Estimates for ideal, clean interfaces

At the ML-r²SCAN+rVV10 level, D03 LaMg₃(111) on top of cubic SrTiO₃(100) (remark: this method failed a lab check: work of separation) shows a work of separation per unit area of 2.3 J m⁻². According to ML-r²SCAN+rVV10, orthorhombic TiGe₂(010) on top of rhombohedral Sb₂Te₂Se(0001) (remark: this method failed a lab check: work of separation) has a work of separation per unit area of 0.5 J m⁻². At the ML-r²SCAN+rVV10 level, orthorhombic CaTi₂O₄(001) on top of trirutile ZnSb₂O₆(100) (remark: this method failed a lab check: work of separation) shows a work of separation per unit area of 3.2 J m⁻². According to ML-r²SCAN+rVV10, CuAu-type NbIr(110) on top of body-centered cubic Nb(110) has a work of separation per unit area of 4.9 J m⁻². At the ML-r²SCAN+rVV10 level, C49 HfGe₂(010) on top of rhombohedral CaGa₂As₂(101̄4) (remark: this method failed a lab check: work of separation) shows a work of separation per unit area of 1.3 J m⁻². At the ML-r²SCAN+rVV10 level, Ni(111)/quartz-structured GeO₂(0001) (remark: this method failed a lab check: a work of adhesion's change between two substrates) shows an interface separation energy of 0.5 J m⁻². At the ML-r²SCAN+rVV10 level, orthorhombic RuB₂(100) on top of orthorhombic RuGa₂(001) (remark: this method failed a lab check: work of separation) shows a work of separation per unit area of 3.8 J m⁻². According to ML-r²SCAN+rVV10, rhombohedral perovskite CsGeI₃(112̄0) on top of cubic AgBr(100) has a work of separation per unit area of 0.3 J m⁻².